{"formula": "strontium orthophosphate", "sg": "R-3m, No. 166", "xc": "ML-r²SCAN", "transverse sound velocity [km/s]": 3.3}
{"formula": "YbSe2", "sg": "P4/nmm, No. 129", "xc": "ML-r²SCAN+rVV10", "stiffness coefficient c13 [GPa]": 35}
{"formula": "AgAu14Ge", "sg": "Amm2, No. 38", "xc": "ML-r²SCAN", "g(EF) [per eV per atom]": 0.30}
{"formula": "NaNbOCl4", "sg": "C2, No. 5", "xc": "ML-r²SCAN+rVV10 shifted to the HSE06 gap", "optical birefringence at 589 nm": 0.17}
{"formula": "Rb6Zr3Te8Se4", "sg": "P63mc", "xc": "ML-r²SCAN+rVV10 shifted to the HSE06 gap", "n∞": 2.6}
{"formula": "Ba4HfSn3O12", "sg": "R-3m, No. 166", "xc": "ML-r²SCAN", "stiffness coefficient c12 [GPa]": 89}
{"formula": "Y6MnCuHg3S13", "sg": "P-3m1, No. 164", "xc": "ML-r²SCAN", "stiffness coefficient c13 [GPa]": 33}
{"formula": "Zr3RuAu2Co3", "sg": "C2/m", "xc": "ML-r²SCAN", "ε2^inter(2 eV)": 27}